Predictions of a model fitted to DFT for possibly hypothetical materials:

At the ML-r2SCAN with HSE06's shift level, amorphous Zr29Ga15As14Se42 (at.%) (remark: a learned potential made the glass; this method failed a lab check) shows an estimated Tauc optical gap of 1.8 eV.
According to ML-DFT-r2SCAN, a crystalline W3Zn gate on a-Al2O3 (remark: a learned potential made the glass; this method failed a lab check) has an effective work function (EWF) of 4.3 eV.
According to ML-HSE06+SOC, the Ge0.875Sn0.125/Ge0.90625Sn0.09375 heterojunction on GaAs0.375P0.625(110) (remark: this method failed a lab check) has a band offset CBM(Ge0.90625Sn0.09375) − CBM(Ge0.875Sn0.125) of 0.1 eV.
According to ML-DFT-r2SCAN, Al31LaC32 [Pm-3m, #221] has an elastic shear modulus of 138 GPa.
At the ML-r2SCAN+rVV10 with HSE06 band edges level, Pm-3m ScPt3(100) on Immm LiC(101) (remark: this method failed a lab check) shows an n-type SBH of 0.9 eV.
At the ML-DFT-r2SCAN level, Fr2SrCdAt6 [P21/c] shows an estimated E_g of 2.3 eV.
According to ML-DFT-r2SCAN, TaV2 on AlGaN2(000-1) has a specific interface energy γ_i of 0.0 J/m^2.
According to ML-r2SCAN+rVV10, Pt(111) on NbC(110) (rock salt structure) (remark: this method failed a lab check) has a separation work of 4.6 J/m^2.
At the ML-r2SCAN+rVV10 level, EuSHI [P6_3mc, #186] shows an estimated E_g of 0.7 eV.
According to ML-DFT-r2SCAN, Ir2TiHfLa [I-4m2, #119] has a free-carrier plasma frequency of 3.3 eV.
According to ML-DFT-r2SCAN, ZrLa4N4 [R-3m, #166] has a ρ(300 K) of 50 uOhm cm.
At the ML-r2SCAN+rVV10 with HSE06 band edges level, monolayer phosphorene on NbC(100) (remark: this method failed a lab check) shows an n-type SBH of 0.2 eV.